Estimates, from a fitted model

For each compound: ML-estimated energy gap [electronvolts]; ML-estimated mean atomic volume [Å³]
CrFe(SbO3)2 (R3c), 1.8 12.9
CsHo2Ag3S5, 2.4 24
cobalt strontium gallium oxide (Co₀.₆Sr₀.₄Ga₂O₄), 3.0 12.6
Na₀.₂K₀.₈AsO₂, 4.1 17.3
lithium cadmium arsenide (LiCdAs), 0.60 20
strontium calcium tantalum oxide (Sr₄.₉₅Ca₀.₀₅Ta₄O₁₅), 4.4 13.4
strontium yttrium telluride (SrY₂Te₄), 1.6 34
praseodymium chromium oxide (Pr₆CrO₁₂), 2.1 15.2